formula & method & remark & conduction band offset (insulator relative to the semiconductor) [eV] \\
\hline
film of a-Ba$_{0.9}$Er$_{0.1}$O$_{1.05}$ on GaN & ML-r2SCAN with hybrid band edges & a learned potential made the glass; this method failed a lab check; 4f levels left out & 0.79 \\